Estimates, from a fitted model

ML-estimated Young's modulus [GPa]:
Zr4TiBS4 = 200
YbGe2 (P6222) = 100
O5Sc2Zr = 220
Ti0.29W0.71C = 523
MoCr2 = 290
Al20.3Ta1.5W0.5 = 140
Y0.95Tm0.05 (P63/mmc) = 62
LiSi2 = 90
Nb0.4Hf0.6N0.98 = 420
SiP3 = 110
Zr0.2H0.8N0.935 = 41
Li2Ta7H27N9 = 63
EuNi3Ti4O12 = 250
CaFe2Ge2 = 110
Cs2O7S2 (C2/c) = 20
LuSn3 = 50
Ag2S0.97Se0.03 = 29
Ti0.77Zr0.23B2 (P6/mmm) = 558
Ta4Si0.1C2.58 = 390
Yb2Ag6S3O15 = 56
Tb2Ti3O9 = 240
Ba2GdCu3O7 = 150
C0.99Si0.01 = 1100
Sr4HfO6 = 150
Sc0.8Nb0.2Ni2 = 190
Fe3Ti9Si = 180
NaNbIn6O12 = 160
V2CrC = 300
Y2MgC2 = 140
Be4Cu5Te3O18 = 150
SiSb5C2 = 48
Mg1.97Li0.03Si0.8Sn0.2 = 100